Properties predicted by machine learning for materials that may not exist

[ML-DFT-r2SCAN] Sc2MgMn4Ga (R-3m): absorptive part ε2 of the interband dielectric function averaged from 800 to 2500 nm = 37.0
[ML-DFT-r2SCAN] Sr3Nb10Si2Ni2C3N16 (P-6m2): absorptive part ε2 of the interband dielectric function averaged from 800 to 2500 nm = 11.4